At the ML-r2SCAN level, MnAu6Zn5 (P2/m) shows a predicted bandgap energy of 0.00 eV.